Estimates, from a fitted model

# ML-estimated bulk modulus [GPa]; ML-estimated enthalpy of formation [eV per atom]; ML-estimated thermal conductivity [W/(cm K)]; ML-estimated elastic modulus [GPa]; ML-estimated atomic volume [Å³]
intermetallic Ti₀.₈₈Zr₀.₁₂ 101 -0.05 0.17 112 18.23
Ba₂MgO₂Cu₂Se₂ 66 -1.90 0.016 98 18.69
intermetallic TmNi₂Zn₂ 105 -0.41 0.41 113 15.68
intermetallic Gd₇Ti₈ (C2/m, No. 12) 56 -0.06 0.09 70 24.4
copper iron oxide (CuFe₂O₃) 147 -1.37 0.063 128 11.01
Mn₂.₄₃Fe₀.₄₇Ca₀.₁₂Al₁.₉₈Si₂.₉₅Ge₀.₀₅O₁₂ 179 -2.92 0.041 235 9.83
intermetallic Yb₅In₃ 37.6 -0.48 0.019 51 31.0
rhodium oxide (Rh₄O₅) 227 -0.84 0.12 189 10.67
Hf₂CuP₀.₉₇Sb₀.₀₃ 152 -0.88 0.15 210 16.66
lutetium copper oxide (Lu₂Cu₂O₇) 156 -2.11 0.044 180 11.55
Sr₂Si₀.₆Sn₀.₄ 29.9 -0.52 0.0075 42.8 35.2
Al₀.₉₉B₀.₀₁As 75 -0.57 0.52 106 22.6
CuTe₄Ni 51 -0.17 0.12 63 23.5
SrTaVHgMo 94 0.01 0.051 109 20.9
Rb2Mo4O13 31.2 -2.05 0.019 43.6 15.94
Al0.09Ga0.91O2H 122 -1.90 0.043 183 8.47